Surrogate-model predictions

CaF2, Sn interstitial, q = +4, fluorite-type by estimated r2SCAN => migration energy 2.61 eV
cubic Si [Fd3̄m, No. 227], vanadium–vacancy pair moving on the Si sublattice, diamond-cubic, +2 charge state by ML-estimated DFT-r2SCAN => migration barrier 1.81 eV